According to ML-r2SCAN+D4, HgV2O6 (Cmce) has a G of 19.4 GPa.

According to ML-r2SCAN and HSE06, lithium phosphate (I$\bar{4}$2m, No. 121) has a high-frequency dielectric constant of 2.43.

At the ML-r2SCAN+rVV10 level, KNpBr6 (C2/m) shows a static dielectric constant of 7.5.

At the ML-DFT-r2SCAN level, the (130) surface plane of CrRhB$_3$ (Cmcm, No. 63) shows a work function Φ of 4.94 eV.

According to ML-r2SCANh, CsTaS$_5$ (P2$_1$/c, No. 14) has a static dielectric constant of 8.3.

At the ML-DFT-r2SCAN level, InP(110) contacted by TaMoN shows an areal energy density of the interface of 0.54 J m-2.

At the ML-DFT-HSE06 level, the Mn$_\text{Hf}$ defect in ordered Hf$_{0.5}$Ti$_{0.5}$O$_2$ (P$\bar{1}$, No. 2) (remark: further charges may be stable) shows a trap level E$_t$ − E$_v$ (0/-) of 1.86 eV.

At the ML-DFT-HSE06 level, Rb$_2$MoO$_2$F$_4$ (Ama2, No. 40) shows a predicted energy gap of 5.24 eV.

At the ML-DFT-r2SCAN level, LaCuGa$_6$ (P4/mmm, No. 123) shows a predicted energy gap of 0.00 eV.

At the ML-DFT-r2SCAN level, largely disordered Lu on amorphous HfO2 with 7 O/nm² between them (remark: a learned potential made the glass) shows an unrelaxed W$_{sep}$ of 4.39 J m-2.

According to ML-r2SCAN+rVV10, Fm-3m Au(111) on P63/mmc Li3P(0001), fit 2 (remark: this method failed a lab check) has an ideal work of separation of 1.18 J m-2.

At the ML-DFT-r2SCAN level, an amorphous SiO$_2$/HfO$_2$ stack with an oxide layer whose cations are 75% gadolinium and 25% molybdenum (remark: a learned potential made the glass; this method failed a lab check; the HfO2 is largely crystalline) shows a ΔV$_T$ of -0.335 V.

At the ML-r2SCAN with HSE06's shift level, melt-quenched amorphous Ti$_{26.8}$La$_4$Nb$_{2.7}$O$_{66.4}$ (remark: a learned potential made the glass; this method failed a lab check) shows a predicted E$_g$ (Tauc) of 4.09 eV.

At the ML-r2SCAN+rVV10 level, a two-layer InGeTe slab (remark: this method failed a lab check) shows a W$_{sep}$ of 0.253 J m-2.

According to ML-DFT-r2SCAN, NaPbClF$_2$ (Cmcm, No. 63) has a conduction-band effective mass of 0.71 m_0.

According to ML-DFT-r2SCAN, the (10-10) surface of Cu6PtWS8 (P63mc) (from the bulk band edges) has an IP of 5.08 eV.